{"compound": "Al2HgGa", "space_group": "P4/nmm", "system": "(001) surface", "method": "ML-r2SCAN", "work function φ [eV]": 4.34}
{"compound": "Cs2SrThS4", "space_group": "P2/m", "method": "ML-HSE06", "predicted Eg [eV]": 3.12}
{"compound": "Ba2CdO2F2", "space_group": "C2/m", "method": "ML-HSEsol", "remark": "without LO-TO splitting", "highest phonon wavenumber at q = 0 (without LO–TO splitting) [cm⁻¹]": 528}
{"compound": "Ge2Au3", "space_group": "P4/m", "method": "ML-r2SCAN", "room-temperature resistivity [μΩ cm]": 34.6}
{"compound": "Pb9H7NO4Zn", "space_group": "P21212", "method": "ML-HSE06", "predicted Eg [eV]": 1.77}
{"compound": "SnTi7V16O56", "space_group": "R-3", "method": "ML-HSE06", "predicted Eg [eV]": 3.53}
{"compound": "AuGaTe2", "space_group": "R-3m", "method": "ML-r2SCAN", "αV/3 at 300 K [10⁻⁶/K]": 16.7}
{"compound": "AgSbP2S6", "space_group": "P-1", "system": "(01-1) surface, from the bulk band edges", "method": "ML-HSE06", "ionisation energy [eV]": 6.34}